Values estimated by a neural network for known or invented materials (not simulated directly):

Formula	Space group	Case	Functional	Remark	Result
a-Fe<sub>0.76</sub>Ta<sub>0.13</sub>Co<sub>0.11</sub>	-	-	ML-r²SCAN	a learned potential made the glass	density 9.53 g/cm³
tetragonal intermetallic TaVCr	I4mm, no. 107	(001) surface	ML-r²SCAN	-	work function 3.81 eV